Rough figures, taken from calculations and perturbed at random

wurtzite gallium mononitride (P63mc), Mn–S complex (MnGa–SN) | approximate HSE06 hybrid DFT | binding energy (positive if they attract) (between neutral defects) 2.25 eV
HfO2 (Pca21), N on O's site next to Ta on Hf's site | approximate HSE06 hybrid DFT | binding energy (positive if they attract) (N_O(+2) + Ta_Hf(+1) → N_O–Ta_Hf(+3)) -0.04 eV